Estimates, from a fitted model

# ML-estimated ΔH_f [eV/atom]; ML-estimated bulk modulus K [GPa]; ML-estimated melting temperature [K]; ML-estimated modulus of elasticity [GPa]; ML-estimated coefficient of thermal conductivity [W/mK]
Lu5 Sn3: -0.75 72 2146 116 4.63
Au2 O9 Pb2 Sr2: -1.40 100 1408 103 2.25
CaH2SeO5: -1.63 54 916 67 1.91
Cs2 Gd1 I6 Na1: -1.70 14 909 16.6 0.51
Mo2 Pt1: -0.19 280 2172 302 20.4
Sb0.15Au0.85: 0.01 120 924 55 30.2
Cl10 Cs2 Ti1 Zr1: -2.08 12 675 18.6 0.52
Ce1 Cl1 I1 Na1 Te1: -1.90 25 1100 31.8 0.70
Br7 H1 Sc2 Sr1: -1.95 18 839 26.4 1.08
Au1 F6 Na1 S2 Sm2: -2.88 62 1068 67 1.10
Au1 Cs1 I4: -0.66 11 644 14.5 0.439
Mn23Au6: -0.11 100 1527 150 16.6
P2 Y1: -1.18 80 1713 127 3.45
Br1 F4 Gd1: -2.97 44 851 45.4 1.56
Zr0.7Sc0.3O1.9009: -3.82 180 2543 235 4.10
Cl1 F1: -0.50 7.7 176 12.8 1.77
F4 Mn1 Pb1: -2.63 63 1041 64 1.12
NaTaWO6: -2.57 110 1659 146 2.71
Na2 O3 Zr1: -2.88 80 1874 134 4.18
Lu1 O1 Zr3: -1.32 120 1998 160 15.9
In1 K1 O8 S2: -1.83 28 1071 48.0 2.58
H8N10: 0.16 9 289 14.1 3.05
Ti2 V1: -0.01 110 1652 80 15.0
In7 S10 (space group R32): -0.74 48 1247 51 1.87
Cu1 O3 Ti1 (space group R-3): -2.32 130 1700 160 3.89
O4 P1 Rh1: -1.79 90 1306 146 12.2
Ir2 Nd2 O2: -1.96 180 2190 169 9.9
Al4 Se8 Sn1: -0.94 32 1274 44.1 1.13
Cl3 Hg1 K1: -1.40 21 574 22.3 0.51
Cl2 Cu4 S2 Sr1: -1.06 53 1072 58 0.69
S1 Se3 Zn4: -0.91 68 1739 79 6.8
Ga2 H8 Mg1: 0.00 12 329 19.2 4.43